These calculated values have been blurred a little, so none is exact.

Entry for a defect pair of Hf-site Mg and Hf-site Nb in monoclinic HfO₂: approximate r2SCAN meta-GGA trap level Et − Ev (2-/3-) = about 4.07 eV.
Turning to a defect pair of Si-site B and Si-site Sn in alpha-quartz SiO₂ (remark: the host may rearrange around B_Si–Sn_Si(+1)), the approximate r2SCAN meta-GGA trap level Et − Ev (+/0) amounts to -0.29 eV.
The approximate r2SCAN meta-GGA result for the acceptor ionization energy (0/-) of a defect pair of Mg-site B and Mg-site Li in rock-salt MgO is 5.28 eV.
We consider Cl on O's site next to Zn on Ga's site in β-Ga2O3 (C2/m), for which the approximate PBE0 trap level Et − Ev (2+/+) is 0.60 eV.
For Ca on Al's site next to Ga on Al's site in α-Al2O3 (R-3c), approximate HSE06 hybrid DFT gives the acceptor ionization energy (0/-) as about 0.90 eV.
Property: trap level Et − Ev (+/0); system: a defect pair of Si-site Mg and N-site O in β-Si₃N₄ (#176); approximate PBE0 value: 0.18 eV.
Approximate r2SCAN meta-GGA trap level Et − Ev (+/0) for a defect pair of Si-site P and the C vacancy in beta-SiC: 1.22 eV.
For a system consisting of a defect pair of O-site N and O-site S in α-quartz SiO₂ (#154) (remark: the host may rearrange around N_O–S_O(+3); N_O–S_O(+3) may not be converged; the host may rearrange around N_O–S_O(+2)), the approximate PBE0 trap level Et − Ev (3+/2+) is 0.4 eV.
Within approximate HSE06 hybrid DFT, the trap level Et − Ev (-/3-) for a defect pair of Hf-site Mg and O-site N in ordered Hf₀.₅Zr₀.₅O₂ (#7, alloy in an ordered configuration) comes to about 2.8 eV.
System: P on Si's site next to interstitial H in HfSiO4 (I41/amd) (remark: some electrons of P_Si–H_i(-4) may be the host's own); functional: approximate r2SCAN meta-GGA; trap level Et − Ev (2-/4-): about 6.04 eV.
When a defect pair of W-site Ta and the W vacancy in 2H-WSe₂ (remark: at or just beyond a band edge in HSE06) is treated with approximate HSE06 hybrid DFT, the trap level Et − Ev (+/0) is about 0.07 eV.
Method: approximate PBE0; property: trap level Et − Ev (+/0); structure: a defect pair of Hf-site Al and Hf-site La in ordered Hf₀.₅Zr₀.₅O₂ (#7, alloy in an ordered configuration) (remark: the host may rearrange around Al_Hf–La_Hf(+1); the host may rearrange around Al_Hf–La_Hf(0)); value: 1.2 eV.
Within the approximate HSE06 hybrid DFT approximation, the trap level Et − Ev (+/0) for a defect pair of O-site F and a F interstitial in monoclinic ZrO₂ (remark: F_O–F_i can rearrange into a lower defect) takes the value 0.84 eV.
With approximate HSE06 hybrid DFT, the acceptor ionization energy (0/-) for a defect pair of Si-site Ga and O-site N in α-quartz SiO₂ is 2.63 eV.
For the trap level Et − Ev (-/2-) for a lanthanum–oxygen divacancy in rhombohedral perovskite LaAlO₃, the approximate HSE06 hybrid DFT value is 4.32 eV.
Applied to Si on In's site next to a vacancy of P in zinc-blende InP (F-43m), approximate r2SCAN meta-GGA gives the trap level Et − Ev (3+/2+) as about -0.07 eV.
For Hf-site Ti in ordered Hf₀.₅Zr₀.₅O₂ (#7, alloy in an ordered configuration) (remark: the host may rearrange around Ti_Hf(+2)), the approximate PBE0 trap level Et − Ev (2+/+) is about 0.10 eV.
